| formula | space group | case | functional | remark | result |
|---|---|---|---|---|---|
| Ti2PdPtSn2 | Pm | (110) surface | ML-r²SCAN+rVV10 | - | ionization potential (IP) 4.41 eV |
| thallium(I) tungstate (Tl$_2$WO$_4$) | No. 2 | - | ML-HSE06 | - | estimated bandgap 3.68 eV |
| Pnma Ni$_2$Ge(001) deposited on P4/nmm LaCuOSe(101), coincidence cell 2 | - | - | ML-r²SCAN+rVV10 | this method failed a lab check | separation work 1.56 J m-2 |
| pseudobrookite-structured Ta$_3$N$_5$(011) with a Pb(111) overlayer | - | - | ML-r²SCAN+rVV10 with HSE06 band edges | - | n-type Schottky barrier 0.00 eV |
| amorphous Al60B22La18 oxynitride with 38% N | - | - | ML-r²SCAN+rVV10 | a learned potential made the glass | E$_{form}$ -2.45 eV atom⁻¹ |
| CaFe$_3$O$_5$ | No. 63 | - | ML-r²SCAN+U | without LO-TO splitting | maximum zone-center phonon frequency (no LO-TO splitting) 662 cm-1 |
| Bi$_7$Ca$_{18}$Co$_3$Ga | No. 189 | - | ML-r2SCAN | - | resistivity ρ at 300 K 141 uOhm cm |
| La4Ge3S12 | R3c | - | ML-r2SCAN | - | average electron effective mass 3.4 mₑ |
| amorphous Si$_{0.59}$Ta$_{0.41}$O$_{1.196}$N$_{0.673}$ | - | - | ML-r2SCAN | a learned potential made the glass | estimated energy gap including band tails 2.40 eV |
| CoIr$_5$Pt$_4$ | No. 123 | - | ML-r2SCAN | - | Drude plasma energy ħΩ_p 6.37 eV |
| amorphous Ga$_{10}$Al$_{10}$Se$_{80}$ | - | - | ML-r²SCAN+rVV10 | a learned potential made the glass | E$_{form}$ -0.28 eV atom⁻¹ |
| Cu$_7$Sc$_6$ | No. 166 | - | ML-r2SCAN | - | K$_0$ 95 GPa |